Estimated by a model fitted to DFT

Sb2Se3(101) with a NbRh3(110) overlayer / estimated r2SCAN+rVV10 (remark: this method failed a lab check: work of separation) / ideal work of separation: 2.61 J m-2
I-4 Ni3P(101) on R-3c Ni3C(01-12) / estimated r2SCAN+rVV10 / ideal work of separation: 3.98 J m-2
polar orthorhombic ZrO2(100) with an YNi2(100) overlayer / estimated r2SCAN+rVV10 (remark: this method failed a lab check: work of separation) / ideal work of separation: 2.39 J m-2
MoSi2(101) with a NbB2(10-11) overlayer / estimated r2SCAN+rVV10 / ideal work of separation: 3.76 J m-2
PdGe(111) with a Ta(110) overlayer / estimated r2SCAN+rVV10 / ideal work of separation: 4.11 J m-2
P63/mmc WB2(0001) on P63/mmc ZrNi3(10-11) / estimated r2SCAN+rVV10 / ideal work of separation: 5.46 J m-2
Gd2BiO2(001) with a Pt3Ge(101) overlayer / estimated r2SCAN+rVV10 / ideal work of separation: 3.29 J m-2
RbErS2(10-11) with a Rh(110) overlayer / estimated r2SCAN+rVV10 (remark: this method failed a lab check: work of separation) / ideal work of separation: 1.4 J m-2